ML-DFT-HSE06 gives the $\mathrm{Mg_{In}}$ defect in Ba$_4$Bi$_2$InGaO$_{12}$ (R$\bar{3}$) (remark: further charges may be stable) a (0/1−) thermodynamic transition level above the valence band edge of 0.30 eV. ML-DFT-HSE06 gives the $\mathrm{V_{Ag}}$ defect in AgSbS$_3$ (R$\bar{3}$) (remark: further charges may be stable) a (0/1−) thermodynamic transition level above the valence band edge of 0.20 eV. ML-DFT-HSE06 gives the $\mathrm{V_{F}}$ defect in Na$_5$Pr$_4$Si$_4$O$_{16}$F (I$\bar{4}$) (remark: further charges may be stable; 4f levels left out) a (0/1−) thermodynamic transition level above the valence band edge of 5.79 eV. ML-DD-RSH-CAM predicts that Zr on Dy's site in DyAlO3 (C2/m) (remark: further charges may be stable; 4f levels left out) has a (0/1−) thermodynamic transition level above the valence band edge of 7.24 eV.